Task: estimate the ML-DFT-r2SCAN result for the (131) facet of RbCuZnS2 (Aea2, orthorhombic).
Answer: surface energy 0.3 J/m2

Q: What does ML-DFT-r2SCAN give for AuAs (P-3m1, trigonal)?
A: The plasma frequency is 6.1 eV.